triclinic Se19H13ClF2Si2 in P-1 by ML-r2SCAN+rVV10 → estimated band gap 1.95 eV
SiNiO3 in P63/mmc by ML-r2SCAN → estimated band gap 2.48 eV
orthorhombic Ca2Au3Al5 in Cmc2_1 by ML-r2SCAN → estimated band gap 0.00 eV
tetragonal Ir10Be11Al5 in P4/mmm by ML-PBEsol → estimated band gap 0.00 eV